formula; symmetry; functional; E_coh [eV per atom]
Tl2ZnAlLa2Sr2; No. 115; ML-r2SCAN; 2.9
CrH10PbC11O10; No. 4; ML-r²SCAN+rVV10; 5.1
Ga3B3As7Pd6; No. 164; ML-r2SCAN; 4.0
ordered Ti1.5Hf1.5Pd; No. 155; ML-r2SCAN; 5.5